At the ML-r²SCAN level, CrPd3 (#194) shows a single-crystal elastic constant C12 of 133 GPa.